According to ML-r2SCAN+rVV10 with HSE06 band edges, the CaPtF6(01-12) (R-3)/KInTe2(100) (I4/mcm) heterojunction, lattice match 2 has a band offset VBM(CaPtF6) − VBM(KInTe2) of -3.40 eV.

According to ML-HSE06 + spin-orbit coupling, the junction between Ga0.625In0.375As and In0.3125Al0.5Ga0.1875As, strained to GaAs (001) (remark: this method failed a lab check) has a band offset VBM(In0.375Ga0.625As) − VBM(In0.3125Al0.5Ga0.1875As) of 0.30 eV.

At the ML-r²SCAN level, the (110) surface plane of IrRu (Cmmm) shows a work function of 4.85 eV.

At the ML-HSE06 + spin-orbit coupling level, In0.125Al0.125Ga0.75N/AlN on GaN(0001) (remark: this method failed a lab check) shows a band offset VBM(In0.125Al0.125Ga0.75N) − VBM(AlN) of 0.58 eV.

According to ML-r²SCAN, the (0001) surface of ReRuIr2 (P-6m2) has a r²SCAN adsorption energy of H of -0.64 eV.

At the ML-HSE06 + spin-orbit coupling level, the junction between AlSb and CdSe, strained to InP (001) (remark: this method failed a lab check) shows a band offset CBM(CdSe) − CBM(AlSb) of -1.06 eV.

According to ML-r2SCAN and r2SCAN+rVV10, germanium monotelluride (Pnma) has a static relative permittivity of 25.7.

At the ML-r2SCAN+rVV10 with HSE06 band edges level, the InN(10-10) (P63mc)/Ba3V2O8(0001) (R-3m) heterojunction, lattice match 2 shows a band offset VBM(InN) − VBM(Ba3V2O8) of 2.46 eV.